crystal; method; remark; DC dielectric constant
amorphous Si18.2La11Ta8.7O36.6N25.4; ML-r²SCAN; a learned potential made the glass; 16